Task: estimate the ML-DFT (r2SCAN) result for Ba3InB9O18 (P63/m).
Answer: elastic constant (C11) 152 GPa

Task: estimate the ML-r²SCAN+rVV10 result for monoclinic Ge₂SbS₄ (C2/m).
Answer: elastic constant (C11) 58 GPa

Q: What does ML-r²SCAN+rVV10 give for monoclinic Ca₄TaN (P2/m)?
A: The elastic constant (C11) is 68 GPa.

Task: estimate the ML-DFT (r2SCAN) result for tetragonal Ti₄TaAl₅ (P4/mmm).
Answer: elastic constant (C11) 226 GPa

Q: What does ML-DFT (r2SCAN) give for Y5Au4Pt4 (I4/m)?
A: The elastic constant (C11) is 148 GPa.

Q: What does ML-DFT (r2SCAN) give for rhombohedral V₃Fe₃Si₂ (R3m)?
A: The elastic constant (C11) is 453 GPa.

Task: estimate the ML-DFT (r2SCAN) result for monoclinic Sr₂Ni₂Sb₂C (C2/m).
Answer: elastic constant (C11) 95 GPa

Task: estimate the ML-DFT (r2SCAN) result for rhombohedral Sr₂Pd₆BAs (R3̄m).
Answer: elastic constant (C11) 147 GPa

Q: What does ML-DFT (r2SCAN) give for hexagonal La₂Ni₂NP (P6̄m2)?
A: The elastic constant (C11) is 199 GPa.

Q: What does ML-DFT (r2SCAN) give for FNi3Si (P4/nmm)?
A: The elastic constant (C11) is 228 GPa.

Task: estimate the ML-DFT (r2SCAN) result for rhombohedral Ag₇AsPd₈Se₁₆ (R3̄m).
Answer: elastic constant (C11) 115 GPa

Q: What does ML-DFT (r2SCAN) give for orthorhombic LaZnAl (Ima2)?
A: The elastic constant (C11) is 115 GPa.

Task: estimate the ML-DFT (r2SCAN) result for monoclinic Pr₂Zn₂(PO₄)₂(TeO₃) (P2₁/c).
Answer: elastic constant (C11) 146 GPa

Task: estimate the ML-DFT (r2SCAN) result for tetragonal Y₂AgGa₂ (P4/mbm).
Answer: elastic constant (C11) 120 GPa

Q: What does ML-DFT (r2SCAN) give for triclinic MgTi₁₄NiGe₂Au (P1)?
A: The elastic constant (C11) is 197 GPa.

Task: estimate the ML-r²SCAN+rVV10 result for triclinic Ge₁₅H₁₃KSe₂OS₂ (P1̄).
Answer: elastic constant (C11) 33 GPa